interface between La (111) and TaB (111) (CrB structure) by ML-r2SCAN+rVV10 (remark: this method failed a lab check) -> work of separation 3.08 J/m²
interface between Bi (0001) and S-terminated Ti2SC (0001) (211 MAX structure) by ML-r2SCAN+rVV10 (remark: this method failed a lab check) -> work of separation 0.66 J/m²
Ta(110) on Ga2O3(010) (β-gallia structure) by ML-r2SCAN+rVV10 (remark: this method failed a lab check) -> work of separation 3.48 J/m²
interface between Rh (001) and YTaO4 (010) (M′-fergusonite structure) by ML-r2SCAN+rVV10 (remark: this method failed a lab check) -> work of separation 1.10 J/m²
Ru(0001) on TiAl-ended Ti3AlC(001) (antiperovskite structure) by ML-r2SCAN+rVV10 (remark: this method failed a lab check) -> work of separation 4.39 J/m²
interface between Mg (0001) and SiO2 (101) (α-cristobalite structure) by ML-r2SCAN+rVV10 (remark: this method failed a lab check) -> work of separation 0.19 J/m²
interface between Na (110) and Mo2N (001) (anti-anatase structure) by ML-r2SCAN+rVV10 (remark: this method failed a lab check) -> work of separation 1.20 J/m²
Mo(110) on SrF2(110) (fluorite structure) by ML-r2SCAN+rVV10 (remark: this method failed a lab check) -> work of separation 0.59 J/m²